Task: estimate the ML-r2SCAN meta-GGA result for NbHfScO6 (P4_2nm) (remark: without LO-TO splitting).
Answer: highest optical phonon frequency at Γ 817 cm^-1

Task: estimate the ML-r2SCAN meta-GGA result for K2B6O9F2 (Cc).
Answer: electronic dielectric constant 2.22

Q: What does ML-r2SCAN meta-GGA give for an AuCu3LaBa(010) slab (Cmcm)?
A: The γ_surf is 0.49 J m-2.

Q: What does ML-HSE06 + SOC give for the Si0.75Ge0.25/Si0.25Ge0.75 heterojunction, pseudomorphic on Si0.6875Ge0.3125(001) (remark: this method failed a lab check)?
A: The VBO (Si0.75Ge0.25 − Si0.25Ge0.75) is -0.50 eV.

Task: estimate the ML-RPBE result for the (112) surface of Ni3As (I4/mmm).
Answer: ΔE_H (RPBE) -0.55 eV

Task: estimate the ML-r2SCAN meta-GGA result for In27P26N (F-43m).
Answer: average lattice thermal conductivity κ_L at 300 K without isotope scattering (Boltzmann transport equation, r2SCAN) 31.5 W/m-K

Task: estimate the ML-r2SCAN+rVV10 result for Pt2K2Rb7C4I5 (C2/m).
Answer: hole mass 2.95 m₀

Q: What does ML-r2SCAN+rVV10 with HSE06 band edges give for Ca4As2O (001) contacted by NbIr (101) (remark: this method failed a lab check)?
A: The barrier height Φ_Bn is 0.27 eV.

Task: estimate the ML-HSE06 hybrid DFT result for Sn5O8 (Pca2_1).
Answer: estimated band gap 1.96 eV

Task: estimate the ML-r2SCAN meta-GGA result for a neutral calcium monovacancy (V_Ca) in Al7Au4Ca3 (C2/m) (Ca-rich limit).
Answer: E_f 2.68 eV

Task: estimate the ML-r2SCAN+rVV10 result for a neutral lithium monovacancy (V_Li) in Zn2Sr2LiAs3 (P6_3/mmc) (Li-rich limit).
Answer: E_f 1.47 eV

Q: What does ML-HSE06 + SOC give for the GaAs/InAs0.5625P0.4375 heterojunction, pseudomorphic on In0.125Ga0.875As(001) (remark: this method failed a lab check)?
A: The CBO (InAs0.5625P0.4375 − GaAs) is -0.34 eV.

Task: estimate the ML-r2SCAN+rVV10 with HSE06 band edges result for a tellurium monovacancy (V_Te) in Al2GeSiTe6 (Cc) (in the growth environment that most promotes this defect) (remark: further charges may be stable).
Answer: defect formation energy at mid-gap 1.93 eV

Task: estimate the ML-r2SCAN with HSE06 band edges result for silicon at the nickel position (Si_Ni) in VTa7Ni4O24 (P1) (in the growth environment that most promotes this defect) (remark: further charges may be stable).
Answer: defect formation energy at mid-gap -0.31 eV

Task: estimate the ML-r2SCAN+rVV10 result for a-Sn0.69Ge0.23Al0.08Ox (remark: a learned potential made the glass).
Answer: ΔE_form -1.81 eV atom⁻¹

Task: estimate the ML-r2SCAN meta-GGA result for an In3AgSb2Te2(101) slab (P-4m2).
Answer: γ_surf 0.38 J m-2

Q: What does ML-r2SCAN+rVV10 give for a Ta2GaN2(011) slab (Immm)?
A: The workfunction is 4.28 eV.

Q: What does ML-r2SCAN meta-GGA give for a Be3MgSe4(110) slab (P-43m)?
A: The γ_surf is 0.47 J m-2.

Q: What does ML-r2SCAN+rVV10 give for Pm-3m Pd3Sn(100) on P4/nmm SrHCl(001) (remark: this method failed a lab check)?
A: The work per unit area to separate the interface into two free surfaces is 0.69 J m-2.

Task: estimate the ML-r2SCAN+rVV10 result for the (100) surface of Ag4HgP12 (P21/c).
Answer: ionization potential 4.82 eV

Q: What does ML-r2SCAN meta-GGA give for a ZrTi/HfO2 stack (remark: a learned potential made the glass; this method failed a lab check)?
A: The effective workfunction Φ_eff is 3.56 eV.

Task: estimate the ML-r2SCAN meta-GGA result for Pt13MoNiBe7 (P4/nmm).
Answer: B_0 237 GPa

Task: estimate the ML-r2SCAN meta-GGA result for AuMo2Pt (P4/nmm).
Answer: shear modulus G 71 GPa

Q: What does ML-r2SCAN with HSE06's shift give for a-Ta0.63Ga0.26Si0.11Ox (remark: a learned potential made the glass; this method failed a lab check)?
A: The estimated Tauc band gap is 4.86 eV.